ML estimates for materials that may not exist (not first-principles results)

| crystal | space group | case | theory | remark | ionization potential [eV] |
|---|---|---|---|---|---|
| Mg5As3H | P63/mcm | (10-10) surface, from the bulk band edges | ML-HSE | - | 4.85 |
| Al3CdSb3O14 | P3m1 | (01-11) surface, from the bulk band edges | ML-r²SCAN | - | 7.14 |
| In2GaN3 | Cm | (100) surface, from the bulk band edges | ML-HSE | - | 5.65 |
| rubidium cerium yttrium sulfide Rb3CeY2S6 | No. 12 | (100) face, from the bulk band edges | ML-HSE | - | 3.50 |
| tantalum zinc oxide Ta2ZnO6 | No. 136 | (110) face, from the bulk band edges | ML-r²SCAN | - | 7.82 |
| palladium zirconium fluoride PdZrF6 | No. 148 | (0001) face, from the bulk band edges | ML-HSE | - | 9.57 |
| Mg2C3 | Pnnm | (001) surface, from the bulk band edges | ML-HSE | - | 4.48 |
| tin selenide SnSe | No. 19 | (010) face, from the bulk band edges | ML-r2SCAN+rVV10 | - | 4.94 |
| Hf3GeO8 | No. 2 | (-112) face, from the bulk band edges | ML-HSE | - | 8.23 |
| sodium copper telluride NaCuTe | No. 62 | (100) face, from the bulk band edges | ML-r2SCAN+rVV10 | - | 2.84 |
| CdAs2 | I4122 | (100) surface, from the bulk band edges | ML-r2SCAN+rVV10 | - | 4.93 |
| lithium barium copper oxide LiBa2Cu3O6 | No. 69 | (001) face, from the bulk band edges | ML-HSE | - | 3.02 |
| KSr(NH2)3 | No. 14 | (100) face, from the bulk band edges | ML-r²SCAN | - | 3.63 |
| SrSi(PO4)2 | No. 12 | (11-2) face, from the bulk band edges | ML-HSE | - | 9.06 |
| strontium zinc aluminum sulfide SrZnAl2S5 | No. 21 | (011) face, from the bulk band edges | ML-HSE | - | 7.08 |
| SnGe2S3 | No. 31 | (010) face, from the bulk band edges | ML-HSE | - | 4.90 |
| MnGe2Cl6 | No. 12 | (20-1) face, from the bulk band edges | ML-HSE | - | 7.13 |
| PdPS3 | No. 12 | (11-1) face, from the bulk band edges | ML-r2SCAN+rVV10 | - | 5.99 |
| Na3PO4 | P63 | (10-10) surface, from the bulk band edges | ML-HSE | - | 5.90 |
| Nd3Y2H5S5 | No. 20 | (110) face, from the bulk band edges | ML-HSE | 4f levels left out | 5.83 |
| CdGeP2 | I-42d | (110) surface, from the bulk band edges | ML-HSE | - | 5.57 |
| cesium europium iodide CsEuI3 | No. 62 | (100) face, from the bulk band edges | ML-r2SCAN+rVV10 | - | 3.87 |
| SnSiSe4 | I-42m | (101) surface, from the bulk band edges | ML-r2SCAN+rVV10 | - | 5.98 |
| barium indium aluminum telluride BaInAlTe4 | No. 3 | (100) face, from the bulk band edges | ML-r2SCAN+rVV10 | - | 5.61 |
| ordered Ca0.5Sr0.5O2 | No. 12 | (100) face, from the bulk band edges | ML-HSE | - | 5.85 |
| NiInAtO6 | No. 102 | (110) face, from the bulk band edges | ML-r2SCAN+U | - | 7.42 |
| MoO2F2 | Cmcm | (130) surface, from the bulk band edges | ML-HSE | - | 10.09 |
| Ac(CN2)F | No. 63 | (100) face, from the bulk band edges | ML-HSE | - | 5.64 |
| cadmium palladium fluoride Cd2PdF8 | No. 12 | (001) face, from the bulk band edges | ML-HSE | - | 10.48 |
| potassium lead telluride K2PbTe2 | No. 36 | (110) face, from the bulk band edges | ML-r²SCAN | - | 4.27 |
| Cs-Ac-Pb compound Cs3AcPb4 | No. 63 | (010) face, from the bulk band edges | ML-HSE | - | 1.95 |
| MgH2F6 | No. 15 | (110) face, from the bulk band edges | ML-HSE | - | 11.38 |